Surrogate-model predictions

Formula	Space group	System	Functional	Result
hexagonal GeO2	-	potassium on the germanium site neighboring germanium on the oxygen site	ML-predicted HSE06	binding energy (positive if they attract) (Ge_O(0) + K_Ge(-1) → Ge_O–K_Ge(-1)) 5.54 eV
alpha-Al2O3	R-3c	zirconium on the aluminum site neighboring beryllium on the aluminum site	ML-estimated HSE06	binding energy (positive if they attract) (between neutral defects) 5.77 eV
ferroelectric orthorhombic HfO2	-	titanium on the hafnium site neighboring manganese on the hafnium site	ML-HSE06	binding energy (positive if they attract) (between neutral defects) 0.13 eV
wurtzite GaN	-	nitrogen on the gallium site neighboring silver on the gallium site	surrogate HSE06	binding energy (positive if they attract) (Ag_Ga(-1) + N_Ga(+1) → Ag_Ga–N_Ga(0)) 1.86 eV
monoclinic ZrO2	P21/c	zirconium on the oxygen site neighboring chlorine on the oxygen site	ML-HSE06	binding energy (positive if they attract) (Cl_O(+1) + Zr_O(+4) → Cl_O–Zr_O(+5)) 0.04 eV
diamond cubic Si	-	copper interstitial neighboring a substitutional manganese impurity	estimated HSE06	binding energy (positive if they attract) (Fermi level at the conduction band's bottom) 0.95 eV
wurtzite ZnO	P63mc	N on O's site next to Ta on Zn's site	surrogate HSE06	binding energy (positive if they attract) (N_O(-1) + Ta_Zn(+2) → N_O–Ta_Zn(+1)) 1.64 eV
4H-SiC	P63mc	strontium on the silicon site neighboring beryllium on the carbon site	ML-predicted HSE06	binding energy (positive if they attract) (between neutral defects) 3 eV
zincblende GaAs	F-43m	tantalum on the gallium site neighboring niobium on the gallium site	ML-estimated HSE06	binding energy (positive if they attract) (Fermi level at the valence band's top) -0.9 eV
β-Ga2O3	-	potassium interstitial neighboring lithium on the gallium site	estimated HSE06	binding energy (positive if they attract) (Li_Ga(+1) + K_i(+1) → Li_Ga–K_i(+2)) 0.46 eV
InGaZnO4	P2/m	Re on Ga's site next to Si on In's site, an ordered alloy	ML-predicted HSE06	binding energy (positive if they attract) (between neutral defects) 0.11 eV
CuAu-I ordered GaInAs2	P-4m2	selenium on the arsenic site neighboring sulfur on the arsenic site, an ordered alloy	ML-predicted HSE06	binding energy (positive if they attract) (between neutral defects) -0.27 eV
diamond (C)	-	substitutional zinc impurity neighboring a substitutional boron impurity	estimated HSE06	binding energy (positive if they attract) (B_C(-1) + Zn_C(-1) → B_C–Zn_C(-2)) -1.1 eV
cuprite Cu2O	-	fluorine interstitial neighboring phosphorus on the oxygen site	surrogate HSE06	binding energy (positive if they attract) (P_O(0) + F_i(-1) → P_O–F_i(-1)) 0.6 eV
BN	F-43m	In on B's site next to Zn on B's site	surrogate HSE06	binding energy (positive if they attract) (In_B(0) + Zn_B(-1) → In_B–Zn_B(-1)) -0.34 eV
zincblende GaP	-	cobalt interstitial neighboring tellurium on the phosphorus site	ML-HSE06	binding energy (positive if they attract) (Te_P(+1) + Co_i(0) → Te_P–Co_i(+1)) 0.03 eV
bixbyite In2O3	Ia-3	Cd on In's site next to Sc on In's site	estimated HSE06	binding energy (positive if they attract) (between neutral defects) 0.27 eV
tetragonal TiSrO3	-	niobium on the titanium site neighboring lanthanum on the strontium site	ML-estimated HSE06	binding energy (positive if they attract) (La_Sr(+1) + Nb_Ti(+1) → La_Sr–Nb_Ti(+2)) -0.16 eV
wurtzite AlN	P63mc	Mo on Al's site next to Zr on Al's site	ML-predicted HSE06	binding energy (positive if they attract) (between neutral defects) 1.11 eV
B3 AlAs	-	vacancy on the arsenic sublattice neighboring antimony on the aluminum site	ML-HSE06	binding energy (positive if they attract) (Fermi level at mid-gap) 1.62 eV
β-Si3N4	P63/m	zinc on the silicon site neighboring phosphorus on the silicon site	estimated HSE06	binding energy (positive if they attract) (between neutral defects) 5.03 eV
ZrHfO4	Pc	carbon on the hafnium site neighboring boron on the hafnium site, an ordered alloy	surrogate HSE06	binding energy (positive if they attract) (B_Hf(-2) + C_Hf(-4) → B_Hf–C_Hf(-6)) 0.15 eV